## LiCaV3MoO12 [C2/m]
ML-r2SCAN meta-GGA results
r2SCAN gap without the coupling: 2.8 eV

## ClISc2Te2 [No. 8]
ML-r2SCAN meta-GGA results
r2SCAN gap without the coupling: 0.8 eV

## CuMg2P3Zn2 [No. 194]
ML-r2SCAN meta-GGA results
r2SCAN gap without the coupling: 0.4 eV

## Ba2PbPuO6 [R-3]
ML-r2SCAN meta-GGA results
r2SCAN gap without the coupling: 1.0 eV

## Cs2GeOSe2 [C2/m]
ML-r2SCAN meta-GGA results
r2SCAN gap without the coupling: 2.8 eV

## Ga2In3Nb5O30Pd5 [No. 2]
ML-r2SCAN meta-GGA results
r2SCAN gap without the coupling: 1.5 eV

## FLiO3U [No. 62]
ML-r2SCAN meta-GGA results
r2SCAN gap without the coupling: 2.4 eV

## GaMo2Nb2O14Sc [No. 14]
ML-r2SCAN meta-GGA results
r2SCAN gap without the coupling: 3.3 eV

## AuBaFO [No. 157]
ML-r2SCAN meta-GGA results
r2SCAN gap without the coupling: 2.7 eV

## BeCaTe2 [No. 160]
ML-r2SCAN meta-GGA results
r2SCAN gap without the coupling: 1.5 eV

## Ba7O40SrTi16 [No. 46]
ML-r2SCAN meta-GGA results
r2SCAN gap without the coupling: 3.2 eV

## O3SbYb [No. 150]
ML-r2SCAN meta-GGA results
r2SCAN gap without the coupling: 0.6 eV